Surrogate-model predictions

Compound & Space group & Case & Theory & Result \\
\hline
rutile TiO2 & P42/mnm & W on Ti's site next to interstitial Fe & ML-predicted DFT-HSE06 & association energy (> 0 is attractive) for neutral pair from neutral constituents 0.28 eV \\
monoclinic ordered Hf$_{0.5}$Zr$_{0.5}$O$_{2}$ & Pc, #7 & La$_{Zr}$-S$_{O}$, an ordered alloy & ML-DFT-HSE06 & association energy (> 0 is attractive) for Fermi level at the host's own trapped hole's level 0.96 eV \\
C & Fd-3m & As on C's site next to Sb on C's site & surrogate DFT-HSE06 & association energy (> 0 is attractive) for As$_{C}^{+}$ + Sb$_{C}^{+}$ -> (As$_{C}$-Sb$_{C}$)$^{2+}$ -3.7 eV \\
m-ZrO$_{2}$ & - & Al$_{Zr}$-Zr$_{i}$ & surrogate DFT-HSE06 & association energy (> 0 is attractive) for E$_{F}$ at the CBM 0.73 eV \\
4H-SiC & - & B$_{Si}$-K$_{C}$ & ML-DFT-HSE06 & association energy (> 0 is attractive) for B$_{Si}^{-}$ + K$_{C}^{2-}$ -> (B$_{Si}$-K$_{C}$)$^{3-}$ 0.64 eV \\
monoclinic HfO$_{2}$ & P2$_{1}$/c, #14 & Cu$_{Hf}$-Na$_{Hf}$ & ML-predicted DFT-HSE06 & association energy (> 0 is attractive) for neutral pair from neutral constituents 1.27 eV \\
InP & - & Ga$_{P}$-Ta$_{In}$ & surrogate DFT-HSE06 & association energy (> 0 is attractive) for neutral pair from neutral constituents 2.08 eV \\
AlN & - & C$_{N}$-Mn$_{Al}$ & ML-predicted DFT-HSE06 & association energy (> 0 is attractive) for C$_{N}^{-}$ + Mn$_{Al}^{0}$ -> (C$_{N}$-Mn$_{Al}$)$^{-}$ 0.71 eV \\
α-Al$_{2}$O$_{3}$ & - & Be$_{Al}$-Sr$_{Al}$ & ML-estimated DFT-HSE06 & association energy (> 0 is attractive) for Be$_{Al}^{+}$ + Sr$_{Al}^{0}$ -> (Be$_{Al}$-Sr$_{Al}$)$^{+}$ 1.67 eV \\
sinoite (Si$_{2}$N$_{2}$O) & - & Be$_{Si}$-F$_{O}$ & ML-DFT-HSE06 & association energy (> 0 is attractive) for Be$_{Si}^{0}$ + F$_{O}^{+}$ -> (Be$_{Si}$-F$_{O}$)$^{+}$ 1.5 eV \\
alpha-quartz SiO$_{2}$ & P3$_{2}$21, #154 & Ge$_{Si}$-Se$_{O}$ & ML-DFT-HSE06 & association energy (> 0 is attractive) for Ge$_{Si}^{0}$ + Se$_{O}^{+}$ -> (Ge$_{Si}$-Se$_{O}$)$^{+}$ 0.49 eV \\
GaN & - & Cr$_{i}$-Cr$_{i}$ & surrogate DFT-HSE06 & association energy (> 0 is attractive) for neutral pair from neutral constituents 1.35 eV \\
monoclinic Ga$_{2}$O$_{3}$ & - & In$_{Ga}$-P$_{Ga}$ & ML-DFT-HSE06 & association energy (> 0 is attractive) for In$_{Ga}^{0}$ + P$_{Ga}^{2+}$ -> (In$_{Ga}$-P$_{Ga}$)$^{2+}$ 0.08 eV \\
zinc-blende GaAs & F-43m & Mg on Ga's site next to P on As's site & ML-DFT-HSE06 & association energy (> 0 is attractive) for E$_{F}$ at the CBM 0.19 eV \\
diamond-cubic Ge & Fd-3m & Te on Ge's site next to Te on Ge's site & ML-DFT-HSE06 & association energy (> 0 is attractive) for neutral pair from neutral constituents -0.13 eV \\
beta-Si$_{3}$N$_{4}$ & - & Ti$_{Si}$-Fe$_{i}$ & estimated DFT-HSE06 & association energy (> 0 is attractive) for E$_{F}$ at the CBM 0.12 eV \\
monoclinic InGaZnO$_{4}$ & P2/m, #10 & Al$_{In}$-Hf$_{In}$, an ordered alloy & estimated DFT-HSE06 & association energy (> 0 is attractive) for neutral pair from neutral constituents 0.09 eV \\
Si & - & Li$_{i}$-Ni$_{i}$ & surrogate DFT-HSE06 & association energy (> 0 is attractive) for neutral pair from neutral constituents 0.08 eV \\
c-BN & - & S$_{N}$-F$_{i}$ & estimated DFT-HSE06 & association energy (> 0 is attractive) for S$_{N}^{+}$ + F$_{i}^{-}$ -> (S$_{N}$-F$_{i}$)$^{0}$ 1.1 eV \\
MgO & - & Ga$_{Mg}$-In$_{Mg}$ & ML-predicted DFT-HSE06 & association energy (> 0 is attractive) for neutral pair from neutral constituents 1.2 eV \\
ZnO & - & F$_{O}$-N$_{i}$ & ML-estimated DFT-HSE06 & association energy (> 0 is attractive) for neutral pair from neutral constituents 1.88 eV \\
hexagonal La$_{2}$O$_{3}$ & P$\bar{3}$m1, #164 & Cu$_{La}$-K$_{i}$ & ML-estimated DFT-HSE06 & association energy (> 0 is attractive) for Cu$_{La}^{-}$ + K$_{i}^{+}$ -> (Cu$_{La}$-K$_{i}$)$^{0}$ 0.93 eV \\
bixbyite In$_{2}$O$_{3}$ & - & Ca$_{In}$-Ga$_{O}$ & ML-estimated DFT-HSE06 & association energy (> 0 is attractive) for Ca$_{In}^{-}$ + Ga$_{O}^{3+}$ -> (Ca$_{In}$-Ga$_{O}$)$^{2+}$ 1.76 eV \\
rhombohedral LaAlO$_{3}$ & R$\bar{3}$c, #167 & C$_{La}$-Zn$_{La}$ & ML-predicted DFT-HSE06 & association energy (> 0 is attractive) for C$_{La}^{3-}$ + Zn$_{La}^{-}$ -> (C$_{La}$-Zn$_{La}$)$^{4-}$ 0.42 eV \\